Machine-learning estimates for materials that may not exist (not first-principles results).

* Pt(110)/single-layer HfSe2: ML-r2SCAN+rVV10 with HSE06 band edges (remark: this method failed a lab check) electron injection barrier 0.45 eV
* Cl6KLiPt (P312, No. 149): ML-r2SCAN+rVV10 hole effective mass mh* 7.5 m₀
* ordered Ca2LaTa0.25Nb0.75O6 (R3, No. 146): ML-r2SCAN CBM effective mass 4.9 m₀
* Ni2SbSc6 (I4122, No. 98): ML-HSE06 estimated E_gap 0.00 eV